Learned estimates of DFT results for real and hypothetical materials (not simulated directly).

When Se replacing Sb in Y3Cu3Sb4 (space group I-43d, No. 220) is calculated with ML-HSE (remark: further charges may be stable), the ε(1−/0) − E_v is 0.85 eV.

We ran ML-HSE on Al replacing Si in orthorhombic Ru2Si3 (remark: further charges may be stable) and found that its ε(1−/0) − E_v is 0.00 eV.

When Ta replacing vanadium in BaAg2MgV2O8 (space group P-3, No. 147) is calculated with ML-r²SCAN with HSE06 band edges (remark: further charges may be stable), the ε(1−/0) − E_v is 3.76 eV.

We ran ML-HSE on Li replacing Zn in ZnBeGe2N4 (space group I-4, No. 82) (remark: further charges may be stable) and found that its ε(1−/0) − E_v is 0.46 eV.

When Mg on Ga's site in Mg2GaAsN4 (space group Pmn21) is calculated with ML-HSE (remark: further charges may be stable), the ε(1−/0) − E_v is 0.56 eV.

We ran ML-r²SCAN with HSE06 band edges on a Sr-on-Al antisite defect in SrAl2O4 (space group P2_1/m, No. 11) (remark: further charges may be stable) and found that its ε(1−/0) − E_v is 1.62 eV.

When O replacing Se in ScPSe3S (space group P-1, No. 2) is calculated with ML-r²SCAN+rVV10 with HSE06 band edges (remark: further charges may be stable), the ε(1−/0) − E_v is 2.01 eV.

We ran ML-HSE on vanadium replacing Ta in SrTaF7 (space group P2_1/m, No. 11) (remark: further charges may be stable) and found that its ε(1−/0) − E_v is 4.10 eV.

We ran ML-r²SCAN with HSE06 band edges on Ge on P's site in MnP4 (space group P-1) (remark: further charges may be stable) and found that its ε(1−/0) − E_v is 0.17 eV.

We ran ML-HSE on B on Ca's site in CaB4S7 (space group Pmn21) (remark: further charges may be stable) and found that its ε(1−/0) − E_v is 1.77 eV.

We ran ML-HSE on interstitial As in Al14In7HgAs23 (space group Pccn, No. 56) (remark: further charges may be stable) and found that its ε(1−/0) − E_v is 0.80 eV.

When a vacancy on the S sublattice in BaGeSnS4 (space group P2_1/m, No. 11) is calculated with ML-r²SCAN+rVV10 with HSE06 band edges (remark: further charges may be stable), the ε(1−/0) − E_v is 2.16 eV.